compound  functional  electron barrier [eV]
Ni(001) in contact with KMgF3(110)  ML-r²SCAN+rVV10 with HSE06 band edges  3.37
Fe(110) in contact with LaPO4(001)  ML-r²SCAN+rVV10 with HSE06 band edges  2.96
Cd(0001) in contact with quartz-type GeO2(0001)  ML-r²SCAN+rVV10 with HSE06 band edges  0.18
Ti(0001) in contact with SnO2(110)  ML-r²SCAN+rVV10 with HSE06 band edges  -0.41
Re(0001) in contact with NaTaO3(010)  ML-r²SCAN+rVV10 with HSE06 band edges  0.34
Rh(001) in contact with Ta3N5(011)  ML-r²SCAN+rVV10 with HSE06 band edges  0.52
CuZn(110) in contact with α-cristobalite-type SiO2(001)  ML-r²SCAN+rVV10 with HSE06 band edges  3.36
RuAl(110) on BaO(110) (rock salt structure)  ML-r²SCAN+rVV10 with HSE06 band edges  0.51